Estimates only: a machine-learned model predicted what each named method would give, and no value below is a calculation or measurement. Some random noise has been added.

Evaluating the film-substrate work of separation (including relaxation, with the impurity remaining on the surface where it is more stable) for Ru(0001) in contact with fluorite-type CaF2(111) across an interface containing 7.9e14 atoms/cm² of S (remark: not checked against measurements) with ML-r2SCAN gives 0.0 J/m².
Turning to δ-MoN-type MoN(10-10) covered first with 7.8 atoms/nm² of C and then with Ta(110) (remark: not checked against measurements), the ML-r2SCAN work of adhesion (energy per area to part the interface into relaxed surfaces, leaving the impurity where the energy is lower) amounts to 1.8 J/m².
ML-r2SCAN predicts the relaxed separation work (lower of the values for leaving the impurity on the film or on the substrate) for the Al(111)/Hf-ended aluminium diboride-type HfB2(0001) interface with 3.4 atoms of F per square nanometre (remark: not checked against measurements) to be about 1.9 J/m2.
Note that the ML-r2SCAN work of separation after relaxation for the Ir(111)/rock salt-type VN(001) junction incorporating O at a coverage of 0.50 ML (remark: not checked against measurements) is about 0.59 J/m2.
Entry for the Al(001)/TiSi2(111) (C54 structure) interface with 3.7 atoms of H per square nanometre (remark: this method has passed no lab check, and failed one on pairs that react): ML-r2SCAN+rVV10 work of adhesion (energy per area to part the interface into relaxed surfaces, leaving the impurity where the energy is lower) = about 1.81 J/m².
Method: ML-r2SCAN; property: relaxed separation energy per unit area; structure: the Au(111)/TiO2-ended SrTiO3(001) (cubic perovskite structure) stack with N at a dose of 2.2e14 cm^-2 between the layers (remark: not checked against measurements); value: 0.4 J/m2.
For a system consisting of an overlayer of W(110) on C-ended W2C(110) (ζ-Fe2N structure) with a sheet density of 3.8e14 Mg atoms per cm² at the buried interface (remark: this method has passed no lab check, and failed one on pairs that react), the ML-r2SCAN+rVV10 work of separation after relaxation is 3.17 J/m2.
Here the interfacial work of separation (both surfaces relaxed, impurity retained by the one that binds it more strongly) for Sr-ended SrMoO3(001) (cubic perovskite structure) coated with Cu(111), with an amount of S equivalent to 0.60 ML at the boundary (remark: this method has passed no lab check, and failed one on pairs that react) is given by ML-r2SCAN+rVV10 as 1.6 J/m².
Going by ML-r2SCAN, the film-substrate work of separation (including relaxation, with the impurity remaining on the surface where it is more stable) for Ni(111) on polar orthorhombic hafnia-type ZrO2(100) with 6.5 atoms/nm² of Ti trapped beneath the film (remark: not checked against measurements) should be 2.65 J/m2.
The relaxed interfacial work of separation obtained with ML-r2SCAN+rVV10 for ZrO2-ended BaZrO3(001) (cubic perovskite structure) coated with Cu(001), with B at 0.92 monolayer coverage at the boundary (remark: this method failed a lab check: a work of adhesion's change between two substrates) is 1.7 J/m2.
ML-r2SCAN+rVV10 predicts the work of separation for an interface holding a sheet density of 2.4e14 F atoms per cm² between Au(111) and NiSi2(110) (fluorite structure) (remark: this method has passed no lab check, and failed one on pairs that react) to be 1.2 J/m2.
The relaxed interfacial work of separation obtained with ML-r2SCAN for Ni(001) on SiC(110) (zinc blende structure) with 7.5e14 H atoms per square centimetre where the two meet (remark: not checked against measurements) is 2.4 J/m2.
Within ML-r2SCAN, the relaxed work of separation for the Sb(0001)-on-Hf-ended HfB2(0001) (aluminium diboride structure) interface carrying Cr at a dose of 4.9e14 cm^-2 (remark: not checked against measurements) comes to about 2.7 J/m2.
Estimated relaxed work of adhesion for an interface holding an amount of F equivalent to 0.20 ML between Pt(111) and SnO2(110) (rutile structure) (remark: not checked against measurements) (ML-r2SCAN): 1.04 J/m².
Based on ML-r2SCAN+rVV10, the interfacial work of separation for the TiN(001)/LaAlO3(11-20) (rhombohedral perovskite structure) interface after the addition of 8.7 atoms of S per square nanometre (remark: this method failed a lab check: a work of adhesion's change between two substrates) is estimated at about 0.5 J/m².
According to ML-r2SCAN, the separation energy per unit area (after relaxation, impurity kept on the side that minimizes the energy) for the Au(001)-on-NaF(001) (rock salt structure) interface carrying O at a coverage of 1 ML (remark: not checked against measurements) equals 0.1 J/m².
The value we adopt for the ML-r2SCAN+rVV10 relaxed film-substrate work of separation of the interface between Cu(001) and TiSi-ended Mn5Si3-type Ti5Si3(0001) containing 1.0e15 Si atoms per square centimetre (remark: this method has passed no lab check, and failed one on pairs that react) is about 2.8 J/m².
ML-r2SCAN puts the interfacial work of separation (both surfaces relaxed, impurity retained by the one that binds it more strongly) for the Cu(111)/MgGa2O4(001) (spinel structure) interface with an amount of B equivalent to 0.44 ML (remark: not checked against measurements) at 1.10 J/m².
